Estimated by a model fitted to DFT

| Compound | Symmetry | System | Theory | Remark | Result |
|---|---|---|---|---|---|
| α-SnO | P4/nmm, no. 129 | pair made of Li at an interstitial site and Li at an interstitial site | ML-hybrid DFT (HSE06) | - | E$_b$ for neutral defects (energy released on pairing) -0.03 eV |
| rutile TiO$_2$ | - | migration of the F interstitial, singly negative | ML-estimated DFT (r2SCAN) | - | migration barrier 0.65 eV |
| monoclinic ZrO2 | P21/c | C on O's site next to W on Zr's site | ML-hybrid DFT (HSE06) | shallow levels aren't counted | ε(8+/6+) − E$_v$ 1.77 eV |
| β-Si$_3$N$_4$ | - | pair made of Li at an interstitial site and Si-site Sn | surrogate hybrid DFT (HSE06) | - | E$_b$ for neutral defects (energy released on pairing) 1.04 eV |
| theta-Al$_2$O$_3$ | - | pair made of Cu at an interstitial site and Al-site Cd | ML-predicted hybrid DFT (HSE06) | shallow levels aren't counted | ε(+/0) − E$_v$ 2.7 eV |
| Si2N2O | Cmc21 | Ag migration by the interstitial mechanism, orthorhombic, charge -1 | ML-estimated DFT (r2SCAN) | - | migration barrier 0.57 eV |
| ferroelectric orthorhombic HfO$_2$ | - | pair made of Hf-site Sc and Hf-site Fe | ML-estimated hybrid DFT (HSE06) | - | E$_b$ for $\mathrm{Fe_{Hf}}^{2-}$ + $\mathrm{Sc_{Hf}}^{-}$ → ($\mathrm{Fe_{Hf}}$-$\mathrm{Sc_{Hf}}$)$^{3-}$ (energy released on pairing) -0.26 eV |
| Cu2O | Pn-3m | C on O's site next to Zn on Cu's site | ML-predicted hybrid DFT (HSE06) | shallow levels aren't counted | ε(0/-) − E$_v$ 1.33 eV |
| 2H-WSe$_2$ | P6$_3$/mmc, no. 194 | pair made of Cl at an interstitial site and W-site Ga | ML-hybrid DFT (HSE06) | shallow levels aren't counted | ε(-/2-) − E$_v$ 0.94 eV |
| bixbyite In$_2$O$_3$ | - | pair made of Cu at an interstitial site and antisite O on the In sublattice | ML-estimated hybrid DFT (HSE06) | - | E$_b$ for neutral defects (energy released on pairing) 2.43 eV |
| HfZrO4 | Pc | Zn on Hf's site next to interstitial Fe, an ordered alloy | surrogate hybrid DFT (HSE06) | - | E$_b$ for $\mathrm{Zn_{Hf}}^{2-}$ + $\mathrm{Fe_{i}}^{2+}$ → ($\mathrm{Zn_{Hf}}$-$\mathrm{Fe_{i}}$)$^{0}$ (energy released on pairing) 1.66 eV |
| 3C-SiC | F-43m | P on Si's site next to interstitial vanadium (V, which isn't a vacancy) | ML-hybrid DFT (HSE06) | - | E$_b$ for $\mathrm{P_{Si}}^{+}$ + $\mathrm{vanadium_{i}}^{+}$ → ($\mathrm{P_{Si}}$-$\mathrm{vanadium_{i}}$)$^{2+}$ (energy released on pairing) -0.24 eV |